Machine-learning estimates, not calculations

bulk hexagonal BN, Mg substituting for B adjacent to La at a site normally held by B | surrogate HSE06 | pair binding energy (La_B(0) + Mg_B(-1) → La_B–Mg_B(-1)) 0.73 eV
bixbyite In2O3, Ga_In-C_i complex | estimated HSE06 (remark: shallow levels aren't counted) | (+1/0) level measured from the valence band maximum 2.51 eV
SiC (P63mc), N_i in the +1 charge state, 4H | ML-estimated r2SCAN | migration barrier 2.56 eV
HfO2 (Pca21), first-neighbour pair formed by one Ca atom in place of a host Hf atom and Ag substituting for Hf | ML-HSE06 | binding energy evaluated at mid-gap -0.76 eV
C (Fd-3m), nearest-neighbor pair of a Cr interstitial and Ca on the C site | ML-HSE06 | binding energy (attraction positive) for Ca_C(0) + Cr_i(+1) → Ca_C–Cr_i(+1) 4.77 eV
cubic GaAs, complex of substitutional fluorine on the arsenic sublattice and an extra, interstitial oxygen atom | surrogate HSE06 (remark: shallow levels aren't counted) | +2/0 level relative to the VBM 0.64 eV
wurtzite GaN, empty Ga lattice site next to one Ag atom in place of a host Ga atom | surrogate HSE06 (remark: shallow levels aren't counted) | CBM-referenced depth of ε(0/-1) 1.68 eV
crystalline InGaZnO4, with Ga and Zn ordered in rows, Fe_int^0 | surrogate r2SCAN | migration enthalpy 0.52 eV
wurtzite AlN (P63mc), Te atom occupying a N site next to an Y_Al substitution | ML-predicted HSE06 | binding energy (positive if they attract) (Te_N(0) + Y_Al(0) → Te_N–Y_Al(0)) 0.43 eV
zinc-blende AlAs, Zr on the Al sublattice next to Si occupying one As site | ML-predicted HSE06 | neutral binding energy 2.37 eV
ZnS (F-43m), Sb migration by the interstitial mechanism, zinc-blende, charge +1 | estimated r2SCAN | hopping barrier for long-range diffusion 0.71 eV
rutile SnO2 (P42/mnm), 1NN complex of Sr occupying one Sn site with substitutional Ca on the Sn site | ML-estimated HSE06 (remark: shallow levels aren't counted) | -1/-2 thermodynamic level (from VBM) 1.58 eV
bixbyite Sc2O3, C on Sc's site next to Zn on Sc's site | ML-predicted HSE06 | binding energy (positive if they attract) (C_Sc(+1) + Zn_Sc(+1) → C_Sc–Zn_Sc(+2)) 1.1 eV
α-quartz SiO2, Ga in place of one O atom beside a Cd_Si substitution | surrogate HSE06 | pair binding energy for a Fermi level at the valence band's top 6.02 eV
rhombohedral LaAlO3 (R-3c), Sn on Al's site next to interstitial Cr | ML-estimated HSE06 | pair binding energy for a Fermi level at mid-gap -0.08 eV
Si (Fd-3m), interstitial Zr with charge +1, diamond-cubic | ML-r2SCAN | kinetic barrier to long-range diffusion 2.33 eV